Machine-learning estimates, not calculations

{"formula": "SmRh(110)/Ba5Nb4O15(0001)", "xc": "ML-r²SCAN+rVV10", "remark": "this method failed a lab check: work of separation", "separation work [J/m2]": 1.5}
{"formula": "RuB2(100)/Ag3Sn(021)", "xc": "ML-r²SCAN+rVV10", "separation work [J/m2]": 2.41}